formula  space group  method  static relative permittivity
trigonal CaGeSiF2  P3m1  ML-DFT-r2SCAN  21.6
tetragonal Sc11V3O24  I-42m  ML-DFT-r2SCAN  24.8
rhombohedral InGaO3  R-3  ML-DFT-r2SCAN  13.4
trigonal MnTc2SnI12  P-31c  ML-r²SCAN and r²SCAN+rVV10  11.7